# A fitted model's guesses

ML-r2SCAN+U shifted to the HSE06 gap run on Ni₇Ga₂O₁₀ (space group Cm) finished: index of refraction along c at a wavelength of 589 nm = 2.15